These calculated values have been blurred a little, so none is exact

ferroelectric orthorhombic hafnium oxide, complex formed by magnesium on the hafnium site and yttrium on the hafnium site; approximate HSE06; transition level ε(-/3-) measured from the VBM: 1.57 eV